None of the values below was calculated or measured; each is a machine-learned estimate of what the named method would yield. Some random noise has been added.

In surrogate r2SCAN, the segregation energy (energy change on moving the dopant from inside the semiconductor to its most stable interface site) associated with an extra Na atom between lattice sites at the interface of PdGa5 (relaxed from COD 1522867) on Si(110) (remark: an idealized interface) is -1.7 eV.
The attachment energy (one extra neutral interstitial joining a neutral cluster, positive if bound) that surrogate HSE06 assigns to one Cr atom in an interstitial position attached to a single BV defect in Si is about 3.72 eV.
We report the surrogate HSE06 neutral-state binding energy for an added Mn atom on top of the layer and an added C atom on top of the layer side by side in monolayer MoS2 as 3.4 eV.
According to surrogate r2SCAN, the segregation energy (best interface site versus semiconductor bulk, negative values favour pile-up) for one Cl atom in an interstitial position in the interfacial region of CoSi/Ge(111) (remark: an idealized interface) equals -2.3 eV.
In the case of substitutional Mg on the Si site at the boundary between Si(110) and a film of CoSi2 (fluorite type) (remark: an idealized interface), the energy of segregation (dopant at the optimal interface site minus dopant in the semiconductor) from surrogate r2SCAN is -2.34 eV.
The surrogate HSE06 prediction for the binding energy (neutral pair relative to its separate neutral parts, positive if bound) of an extra Al atom between lattice sites directly beside Ta at an interstitial site in SiGe, ordered as zinc blende (the real alloy is random) is 0.9 eV.
The energy of segregation (dopant at the optimal interface site minus dopant in the semiconductor) that surrogate r2SCAN assigns to interstitial B at the buried interface of HfGe-covered Si(111) (remark: an idealized interface) is about -3.79 eV.
Result for the Te3SbV complex in silicon (remark: all defects neutral), surrogate HSE06 level, total cluster binding energy: 9.5 eV.
